Estimates from a network trained on simulations

Task: estimate the ML-r²SCAN result for Zr3Be on amorphous ZrO2 with 2 O/nm² between them (remark: a learned potential made the glass; this method failed a lab check).
Answer: metal gate effective work function 3.62 eV